Machine-learning estimates, not calculations

IrGe(001)/ScPt3(100) interface by ML-estimated r²SCAN+rVV10 => ideal work of separation (W_sep) 3.3 J/m2
WN(0001)/AlPO4(10-10) interface by ML-estimated r²SCAN+rVV10 (remark: this method failed a lab check: work of separation) => ideal work of separation (W_sep) 1.2 J/m2
Ni(100)/Ti2AlN(0001) interface by ML-estimated r²SCAN+rVV10 => ideal work of separation (W_sep) 5.5 J/m2
PtGe2(110)/Ti(10-11) interface by ML-estimated r²SCAN+rVV10 => ideal work of separation (W_sep) 3.5 J/m2
Fm-3m Co(111) on I4/mcm BaTe2(100) by ML-estimated r²SCAN+rVV10 (remark: this method failed a lab check: work of separation) => ideal work of separation (W_sep) 1.4 J/m2
AgBr(111)/PrOI(001) interface by ML-estimated r²SCAN+rVV10 => ideal work of separation (W_sep) 0.3 J/m2
Mo2N(001)/Sb(01-15) interface by ML-estimated r²SCAN+rVV10 => ideal work of separation (W_sep) 1.9 J/m2
Fm-3m HoN(100) on P42/mnm SnO2(100) by ML-estimated r²SCAN+rVV10 => ideal work of separation (W_sep) 1.1 J/m2
RbLaS2(10-14)/zinc-blende BN(110) interface by ML-estimated r²SCAN+rVV10 => ideal work of separation (W_sep) 0.4 J/m2
Fm-3m CoSi2(111) on Im-3m W(100) by ML-estimated r²SCAN+rVV10 => ideal work of separation (W_sep) 5.1 J/m2
TaGe2(10-10)/SrF2(110) interface by ML-estimated r²SCAN+rVV10 (remark: this method failed a lab check: work of separation) => ideal work of separation (W_sep) 1 J/m2
YIr2(100)/ThN(100) interface by ML-estimated r²SCAN+rVV10 => ideal work of separation (W_sep) 3.2 J/m2